# ML estimates for materials that may not exist (not first-principles results)

When amorphous Al-doped ZnO (17 cation % Al) is calculated with ML-r2SCAN+rVV10 (remark: a learned potential made the glass), the material density is 5.02 g cm⁻³. We ran ML-r²SCAN on amorphous iron-gallium-molybdenum-boron (49 at.% Fe, 27 at.% Ga, 6 at.% Mo and 18 at.% B) (remark: a learned potential made the glass) and found that its material density is 7.57 g cm⁻³.